Estimates, from a fitted model

For each compound: ML-estimated band gap [eV]; ML-estimated highest phonon frequency [cm^-1]; ML-estimated Debye temperature θ_D [K]; ML-estimated formation enthalpy [eV/atom]
Sr2ZrTl2Se5 | 1.4 222 183 -1.49
Ca₂V₂S₂.₃₈O₄.₆₂ | 1.6 782 388 -2.44
ZnInAsS | 1.5 301 272 -0.59
HRhO2 | 2.1 1685 514 -1.01
Ga1 O9 Sb1 Y4 | 4.0 748 433 -3.21
Y₀.₂Sc₀.₈N | 1.3 590 775 -2.10
Cd12 Hg5 Se4 Si1 Te15 | 0.9 303 152 -0.40
CuCSNI₀.₀₀₈Br₀.₀₀₂ | 3.8 2186 260 0.16
F4 Se1 W1 | 3.1 718 159 -2.14
LaMoN3 | 1.1 845 432 -1.05
DyVS4 | 1.5 468 268 -1.42
RbInGeSe4 | 2.3 302 160 -0.78
Be0.38Zn0.62O | 4.6 797 571 -2.28
Bi1 Mo1 O3 | 0.47 656 335 -1.60
NaZn2BBr2O3 | 5.9 1291 225 -1.94
Na₀.₈K₀.₂F | 10.7 291 442 -2.97